La3S2Cl5 in Pnma by ML-r2SCAN => phonon free energy at 600 K -167 meV per atom
tetragonal K₂Po₄Rb₂Zr in P4̄2c, No. 112 by ML-r2SCAN => phonon free energy at 600 K -290 meV per atom
orthorhombic BrF₃KSb in Pbca, No. 61 by ML-r2SCAN => phonon free energy at 600 K -168 meV per atom
RbSc(NH2)4 in P4/n by ML-r²SCAN+rVV10 => phonon free energy at 600 K 105 meV per atom